Source of all values: a machine-learned model estimating the named method's output, not calculations or measurements. Some random noise has been added.

Applied to Te on Sb's site next to interstitial Zn in zinc-blende GaSb (F-43m), ML-HSE gives the association energy (neutral defects, positive if bound) as 0.6 eV.
The ML-HSE binding energy (positive if they attract) (between neutral defects) for ruthenium incorporated on the zinc sublattice paired with interstitial cobalt (Ru(Zn)–Co(i)) in zincblende ZnS is 1.9 eV.
At the ML-HSE level, the interstitial binding energy (relative to the existing neutral cluster and a distant neutral interstitial, positive if bound) for one Cr atom in an interstitial position attached to a complex of one vacancy and three Zn on adjoining lattice sites in elemental silicon-I is 1.9 eV.
The predicted binding energy (positive if they attract) (between neutral defects) for H on O's site next to interstitial Cl in Si2N2O (Cmc21), using ML-HSE, is 2.7 eV.
